Please note that all values here are machine-learned estimates of the indicated method's results, not actual calculations or measurements. Some random noise has been added.

For the B_Ga substitutional defect and N substituting for O side by side in Ga2O3 (C2/m), the pair binding energy (neutral charge states, negative if unbound) at the surrogate HSE06 level of theory is about -0.20 eV.
For an interface between ZrVSi and Si(001) containing one Mn atom in an interstitial position (remark: an idealized interface), we find the surrogate r2SCAN dopant segregation energy to be -2.5 eV.
We consider a single Mn atom replacing Ge with interstitial Zr as its nearest neighbour in Ge, for which the surrogate HSE06 neutral-state binding energy is 2.5 eV.
For In(101) in contact with ZnO(10-10) (wurtzite structure) across an interface containing O at an areal density of 4.3 nm^-2 (remark: this method failed a lab check: a work of adhesion's change between two substrates), the work of adhesion (energy per area to part the interface into relaxed surfaces, leaving the impurity where the energy is lower) at the surrogate r2SCAN+rVV10 level of theory is about 1.28 J/m2.
